| Crystal | Space group | Theory | Electron effective mass [m_e] |
|---|---|---|---|
| NaAtO<sub>2</sub>F<sub>2</sub> | Cmcm | ML-r2SCAN meta-GGA | 1.3 |
| Cs<sub>2</sub>PaAs<sub>2</sub>Se<sub>6</sub> | C2/m | ML-r²SCAN+rVV10 | 1.8 |
| Na<sub>2</sub>CeBiS<sub>4</sub> | P2/m | ML-r2SCAN meta-GGA | 0.5 |
| cadmium selenite (CdSeO<sub>3</sub>) | Pnma | ML-r2SCAN meta-GGA | 0.9 |